Neural-network predictions (not first-principles results)

## Na4Hf5O12 (space group P-3m1)
ML-r2SCAN results
me*: 0.7 m_e

## As₄Hf₂Mn₂V (space group P4̄m2, #115), (112) surface
ML-r2SCAN results
workfunction: 4.2 eV

## ZrMo2 on InAlAs2(001)
ML-r2SCAN with HSE06 band edges results
remark: this method failed a lab check
n-type Schottky barrier height: 0.5 eV

## PtS2 (space group Pa-3), (210) surface
ML-r2SCAN+rVV10 results
surface formation energy: 1.0 J m-2

## Hf₂₀Ge₂₅As₅₅ glass
ML-r2SCAN+rVV10 results
remark: a learned potential made the glass
formation energy per atom (E_form): -0.4 eV per atom

## Cu₄SSeTe₂ (space group I4̄2m, #121)
ML-r2SCAN results
estimated Eg: 0.0 eV

## 66.7SiO₂·16.7Ta₂O₅·16.7La₂O₃ glass
ML-r2SCAN results
remark: a learned potential made the glass
DC dielectric constant: 11

## Ta (110) in contact with Hf-terminated SrHfO₃ (010)
ML-r2SCAN+rVV10 with HSE06 band edges results
n-type Schottky barrier height: 1.8 eV

## Si₀.₆₉La₀.₃₁O₁.₆₈₄N₀.₁₀₇ glass
an ML model of a learned potential results
mass density: 3.7 g/cm3

## C18H17N3O (space group Imm2), Hf on C's site
an ML model of the study of a defect (r2SCAN, against HSE06's band edges) results
remark: further charges may be stable
E_form (mid-gap Fermi level, growth conditions favoring the defect): 5.4 eV

## a-Al₂O₃–Nb₃Ta interface
ML-r2SCAN results
remark: a learned potential made the glass
unrelaxed Wad: 2.9 J m-2

## film of Al (111) on NaBr (100)
ML-r2SCAN+rVV10 with HSE06 band edges results
remark: this method failed a lab check
n-type Schottky barrier height: 2.2 eV